These calculated values have been blurred a little, so none is exact

[approximate HSE06] 4H-SiC, single As atom replacing Si and a vacant C site on neighbouring sites: pair binding energy for a Fermi level at the valence band's top = -0.45 eV
[approximate HSE06] baddeleyite-type HfO2, one Ti atom in place of a host Hf atom and a single N atom replacing O side by side: energy released by the reaction N_O(-1) + Ti_Hf(0) → N_O–Ti_Hf(-1) = 0.37 eV
[approximate HSE06] β-Ga2O3, F_O-Mg_Ga pair: equilibrium binding energy at the host's own trapped hole's level = 0.37 eV